Surrogate-model predictions

formula  symmetry  system  functional  remark  result
α-Al2O3  -  complex of a Be_Al substitution and C substituting for Al  surrogate HSE06  shallow levels aren't counted  transition level above valence band (+1/0) 1.28 eV
monoclinic HfO2  P21/c  Sr in place of one Hf atom beside Al in place of one Hf atom  estimated HSE06  shallow levels aren't counted  thermodynamic -1/-3 level above the valence band 1.98 eV
wurtzite AlN  P63mc  substitutional Mg on the Al site as a nearest neighbour of In substituting for Al  ML-estimated HSE06  shallow levels aren't counted  thermodynamic 0/-1 level above the valence band 0.73 eV